CuAu-I-type MnPt (001) deposited on rhombohedral Al2O3 (0001)
functional: ML-r2SCAN+rVV10 with HSE06 band edges
remark: this method failed a lab check
n-type barrier height: 4.00 eV

hexagonal Ti (0001) deposited on cubic GaSb (110)
functional: ML-r2SCAN+rVV10 with HSE06 band edges
remark: this method failed a lab check
n-type barrier height: 0.34 eV

P63/mmc Ru(0001) on P63mc BeO(10-10)
functional: ML-r2SCAN+rVV10 with HSE06 band edges
remark: this method failed a lab check
n-type barrier height: 5.22 eV

cubic LaMg (111) deposited on tetragonal Cu2CdGeSe4 (001)
functional: ML-r2SCAN+rVV10 with HSE06 band edges
remark: this method failed a lab check
n-type barrier height: 0.34 eV

Fd-3m ZrW2(111) on Pm-3m CsBr(100)
functional: ML-r2SCAN+rVV10 with HSE06 band edges
remark: this method failed a lab check
n-type barrier height: 1.78 eV

orthorhombic Cu2SnTe3 (010) deposited on monoclinic Sr2B2O5 (001)
functional: ML-r2SCAN+rVV10 with HSE06 band edges
remark: this method failed a lab check
n-type barrier height: 2.99 eV

tetragonal WSi2 (110) deposited on rhombohedral Sb2Te3 (0001)
functional: ML-r2SCAN+rVV10 with HSE06 band edges
remark: this method failed a lab check
n-type barrier height: -0.22 eV

cubic CoAl (110) deposited on tetragonal BaAl2Te4 (100)
functional: ML-r2SCAN+rVV10 with HSE06 band edges
remark: this method failed a lab check
n-type barrier height: 0.51 eV

Pnma PtSi(100) on Fm-3m PbSe(100)
functional: ML-r2SCAN+rVV10 with HSE06 band edges
remark: this method failed a lab check
n-type barrier height: -0.09 eV

Pmmn Cu3Sn(100) on Fd-3m MgAl2O4(110)
functional: ML-r2SCAN+rVV10 with HSE06 band edges
remark: this method failed a lab check
n-type barrier height: 3.44 eV

hexagonal Ti (10-11) deposited on NaCl-type NaI (100)
functional: ML-r2SCAN+rVV10 with HSE06 band edges
remark: this method failed a lab check
n-type barrier height: 0.68 eV

hexagonal MoP (10-10) deposited on chalcopyrite MgGeP2 (101)
functional: ML-r2SCAN+rVV10 with HSE06 band edges
remark: this method failed a lab check
n-type barrier height: 1.07 eV

3C-Ag (100) deposited on post-perovskite CaPtO3 (011)
functional: ML-r2SCAN+rVV10 with HSE06 band edges
remark: this method failed a lab check
n-type barrier height: 1.75 eV

Pnma PtGe(001) on Pna21 BeSiN2(010)
functional: ML-r2SCAN+rVV10 with HSE06 band edges
remark: this method failed a lab check
n-type barrier height: 3.69 eV

cubic ScAl3 (111) deposited on rhombohedral Ba3Nb2O8 (0001)
functional: ML-r2SCAN+rVV10 with HSE06 band edges
remark: this method failed a lab check
n-type barrier height: 1.34 eV

Pmmn CuTe(001) on I4/mmm Ba4As2O(001)
functional: ML-r2SCAN+rVV10 with HSE06 band edges
remark: this method failed a lab check
n-type barrier height: 1.06 eV